Estimated by a model fitted to DFT

* fcc Ag (100)/hexagonal Zr (0001) junction: ML-predicted r2SCAN+rVV10 work of separation (WoS) 3.07 J/m2